I-42m Cu2CdSnS4(001) on F-43m BN(100) / ML-r2SCAN+rVV10 (remark: this method failed a lab check) / interface separation energy: 1.13 J m⁻²
tetragonal CuInS2(103) on a tetragonal PbClF(001) substrate / ML-r2SCAN+rVV10 (remark: this method failed a lab check) / interface separation energy: 0.43 J m⁻²